# A fitted model's guesses for possibly hypothetical materials (not simulated directly)

Crystal, Space group, Functional, Energy offset of the second conduction band from the first [eV]
barium copper fluoride Ba5Cu2F12, P21212, ML-r2SCAN meta-GGA, 0.45